| Compound | Space group | Theory | Lattice vibrational free energy at 298 K [meV per atom] |
|---|---|---|---|
| Hg₂Ta₃SbH₄F₂₈ | Cmc2₁, #36 | ML-r2SCAN+rVV10 | 35 |